| Compound | Space group | Functional | Surface energy [J/m²] |
|---|---|---|---|
| UMn₂Si₂ (103) | I4/mmm | ML-DFT (r2SCAN) | 1.6 |
| Zr₂Al₇C₆ (111) | Cmm2 | ML-DFT (r2SCAN) | 1.6 |
| Sc₈PaGe₂S₈ (100) | C2/m | ML-DFT (r2SCAN) | 0.6 |
| GdZrTaO₆ (132) | P2/m | ML-DFT (r2SCAN) | 1.1 |
| Ca₇Mg₂As₂Te₆ (10-11) | P-3m1 | ML-r2SCAN+rVV10 | 0.6 |
| Ca₃Pd₂Au₂ (20-3) | C2/m | ML-DFT (r2SCAN) | 0.8 |
| TaMnSi₂ (112) | Cmcm | ML-DFT (r2SCAN) | 1.7 |
| MgSeO₄ (001) | I4₁/a | ML-DFT (r2SCAN) | 0.5 |